Machine-learning estimates, not calculations

FeCo (110)/BaNbO3 (100) interface by surrogate r2SCAN+rVV10 => separation work 2.71 J/m^2
Na2O (111)/Pd3P2S8 (0001) interface by surrogate r2SCAN+rVV10 => separation work 0.31 J/m^2